Estimates for ideal, clean interfaces

| crystal | theory | remark | result |
|---|---|---|---|
| film of I4/mcm W5Si3(101) on P63/mmc Nb4AlC3(0001) | estimated r2SCAN+rVV10 | - | work of separation per unit area 4.64 J m⁻² |
| CoAl(110)/Zr-ended aluminium diboride-type ZrB2(0001) interface | estimated r2SCAN+rVV10 | this method has passed no lab check, and failed one on pairs that react | interface separation energy 4.47 J m⁻² |
| film of I4/mcm Mo5Si3(110) on Fm-3m NaI(100) | estimated r2SCAN+rVV10 | this method failed a lab check: work of separation | work of separation per unit area 0.77 J m⁻² |
| film of I4/mmm Pt2Si(101) on Fm-3m K2S(111) | estimated r2SCAN+rVV10 | this method failed a lab check: work of separation | work of separation per unit area 0.62 J m⁻² |
| film of Im-3m Fe(110) on I41/amd Mg2NF(101) | estimated r2SCAN+rVV10 | this method failed a lab check: work of separation | work of separation per unit area 0.96 J m⁻² |
| film of Pmmn Ag3Sn(021) on Pnma CuSbS2(001) | estimated r2SCAN+rVV10 | this method failed a lab check: work of separation | work of separation per unit area 0.71 J m⁻² |
| film of P-4m2 AlInAs2(100) [zincblende (110)] on P213 OsSi(110) | estimated r2SCAN+rVV10 | - | work of separation per unit area 2.21 J m⁻² |
| film of P-6m2 LiPd(0001) on Pm-3m MgPd(111) | estimated r2SCAN+rVV10 | - | work of separation per unit area 2.45 J m⁻² |
| film of R-3m KLaO2(10-14) on F-43m CdSe(110) | estimated r2SCAN+rVV10 | - | work of separation per unit area 0.56 J m⁻² |
| film of I4/mmm TiAl3(101) on Cmcm ZrSi(010) | estimated r2SCAN+rVV10 | - | work of separation per unit area 2.9 J m⁻² |
| P63/mmc Zr(10-11) on Pbam Ca2SnO4(010) | estimated r2SCAN+rVV10 | this method failed a lab check: work of separation | work of separation per unit area 5.03 J m⁻² |
| F-43m HoNiSb(110) on I4/mmm KAgO(101) | estimated r2SCAN+rVV10 | - | work of separation per unit area 1 J m⁻² |
| film of I4/mmm MoSi2(001) on Cmcm CaPtO3(011) | estimated r2SCAN+rVV10 | this method failed a lab check: work of separation | work of separation per unit area 4.22 J m⁻² |
| film of P63/mmc AuSn(10-10) on P42/mnm MnO2(100) | estimated r2SCAN+rVV10 | this method failed a lab check: work of separation | work of separation per unit area 1.2 J m⁻² |
| Os(0001) on LaPO4(010) (monazite structure) | estimated r2SCAN+rVV10 | this method failed a lab check: a work of adhesion's change between two substrates | interface separation energy 0.65 J m⁻² |
| film of Pm-3m SrTl(110) on P213 PtAl(110) | estimated r2SCAN+rVV10 | - | work of separation per unit area 2.29 J m⁻² |
| F-43m BeTe(110) on Pnma GeS(100) | estimated r2SCAN+rVV10 | - | work of separation per unit area 0.27 J m⁻² |
| film of P63/mmc Zr(0001) on Im-3m Nb(100) | estimated r2SCAN+rVV10 | - | work of separation per unit area 3.88 J m⁻² |
| film of I4/mcm Mo5Si3(101) on Fd-3m YIr2(111) | estimated r2SCAN+rVV10 | - | work of separation per unit area 4.33 J m⁻² |
| film of I4/mmm TiGa3(112) on P-31m CaSb2O6(10-12) | estimated r2SCAN+rVV10 | this method failed a lab check: work of separation | work of separation per unit area 1.92 J m⁻² |
| Fm-3m Co2FeAl(110) on P21/m Bi2In4S9(100) | estimated r2SCAN+rVV10 | this method failed a lab check: work of separation | work of separation per unit area 1.34 J m⁻² |
| film of I4/mcm Ni2B(110) on Immm Li2PdO2(001) | estimated r2SCAN+rVV10 | this method failed a lab check: work of separation | work of separation per unit area 1.72 J m⁻² |
| film of Im-3m Ta(100) on P4/nmm LaOF(001) | estimated r2SCAN+rVV10 | this method failed a lab check: work of separation | work of separation per unit area 1.37 J m⁻² |
| film of R-3m HgIn(01-12) on Pm-3m HfRu(100) | estimated r2SCAN+rVV10 | - | work of separation per unit area 3.08 J m⁻² |